AgInO2(01-12) covered by TiO2(101) (I41/amd) was studied in ML-r2SCAN+rVV10 with HSE06 band edges, where its valence band lineup (TiO2 measured from AgInO2) equals -1.51 eV. Within ML-r2SCAN+rVV10 with HSE06 band edges, LaCuO2(11-20) covered by Ba2ZnSb2(010) is found to have a valence band lineup (Ba2ZnSb2 measured from LaCuO2) of 2.47 eV. hexagonal ZnS(0001)B [4H polytype] covered by Tb2O2Te(101), lattice match 2 was studied in ML-r2SCAN+rVV10 with HSE06 band edges (remark: 4f levels left out), where its valence band lineup (Tb2O2Te measured from ZnS) equals 1.65 eV. Within ML-r2SCAN+rVV10 with HSE06 band edges, AlGa3N4(010) [wurtzite (11-20)] covered by KLaTe2(10-11), lattice match 2 is found to have a valence band lineup (KLaTe2 measured from AlGa3N4) of 1.24 eV. Fm-3m CaSe(100) on I-42d CuInS2(101) was studied in ML-r2SCAN+rVV10 with HSE06 band edges, where its valence band lineup (CaSe measured from CuInS2) equals -0.27 eV. Within ML-r2SCAN+rVV10 with HSE06 band edges, TiO2(100) (P42/mnm) covered by BeAl2O4(010), lattice match 2 is found to have a valence band lineup (BeAl2O4 measured from TiO2) of -0.83 eV. Within ML-r2SCAN+rVV10 with HSE06 band edges, CaAgAs(10-10) covered by Sr3P4(100) is found to have a valence band lineup (Sr3P4 measured from CaAgAs) of -0.96 eV. ZnFe2O4(110) covered by LaInO3(100) was studied in ML-r2SCAN+rVV10 with HSE06 band edges, where its valence band lineup (LaInO3 measured from ZnFe2O4) equals -0.95 eV. Within ML-r2SCAN+rVV10 with HSE06 band edges, InP(100) covered by PrScO3(100) (remark: 4f levels left out) is found to have a valence band lineup (PrScO3 measured from InP) of -2.60 eV. Within ML-r2SCAN+rVV10 with HSE06 band edges, AgScO2(01-12) covered by BaZrO3(100) is found to have a valence band lineup (BaZrO3 measured from AgScO2) of -0.89 eV. GaAs(110) covered by NaHoS2(10-14) was studied in ML-r2SCAN+rVV10 with HSE06 band edges (remark: 4f levels left out), where its valence band lineup (NaHoS2 measured from GaAs) equals -1.70 eV. Within ML-r2SCAN+rVV10 with HSE06 band edges, Ibam Ba2ZnAs2(010) on P63/mmc AgCoO2(10-10) is found to have a valence band lineup (Ba2ZnAs2 measured from AgCoO2) of 1.66 eV. t-ZrO2(100) covered by PtP2(110) was studied in ML-r2SCAN+rVV10 with HSE06 band edges, where its valence band lineup (PtP2 measured from ZrO2) equals 3.14 eV. Within ML-r2SCAN+rVV10 with HSE06 band edges, CuAlS2(101) covered by cubic ZrO2(111), lattice match 2 is found to have a valence band lineup (ZrO2 measured from CuAlS2) of -2.85 eV. Fm-3m LiI(100) on R-3m YOF(01-12), fit 2 was studied in ML-r2SCAN+rVV10 with HSE06 band edges, where its valence band lineup (LiI measured from YOF) equals 2.31 eV. Within ML-r2SCAN+rVV10 with HSE06 band edges, Pnma LaYO3(100) on R-3m MgCN2(01-12) is found to have a valence band lineup (LaYO3 measured from MgCN2) of -0.56 eV.